Estimates from a network trained on simulations for real and hypothetical materials (not simulated directly).

[ML-r²SCAN+rVV10 with HSE06 band edges] Zn(0001) on YF3(001) (β-YF3 structure): Schottky barrier Φ_n = 4.2 eV
[ML-r²SCAN+rVV10 with HSE06 band edges] Zr(0001)–InTaO4(−111) interface: Schottky barrier Φ_n = 1.2 eV
[ML-r²SCAN+rVV10 with HSE06 band edges] Ir(111)–SrO-ended SrTiO3(001) interface: Schottky barrier Φ_n = 1.8 eV
[ML-r²SCAN+rVV10 with HSE06 band edges] Sn(100)–YF3(010) interface: Schottky barrier Φ_n = 3.7 eV
[ML-r²SCAN+rVV10 with HSE06 band edges] NiAl(110) on Y2Si2O7(110) (thortveitite structure): Schottky barrier Φ_n = 2.3 eV
[ML-r²SCAN+rVV10 with HSE06 band edges] Pb(111)–brookite-structured TiO2(110) interface: Schottky barrier Φ_n = 0.4 eV
[ML-r²SCAN+rVV10 with HSE06 band edges] RuAl(110)–PbF2(111) interface: Schottky barrier Φ_n = 2.3 eV
[ML-r²SCAN+rVV10 with HSE06 band edges] CuZn(110)–Li2O(110) interface: Schottky barrier Φ_n = 3.6 eV
[ML-r²SCAN+rVV10 with HSE06 band edges] Bi(0001)–BaO-ended BaZrO3(001) interface: Schottky barrier Φ_n = 2.8 eV
[ML-r²SCAN+rVV10 with HSE06 band edges] W(110) on BaF2(110) (fluorite structure): Schottky barrier Φ_n = 2.9 eV
[ML-r²SCAN+rVV10 with HSE06 band edges] Ga(010) on Hf-ended SrHfO3(010) (orthorhombic perovskite structure): Schottky barrier Φ_n = 2.4 eV
[ML-r²SCAN+rVV10 with HSE06 band edges] V(110)–Li2SiO3(100) interface: Schottky barrier Φ_n = 2.0 eV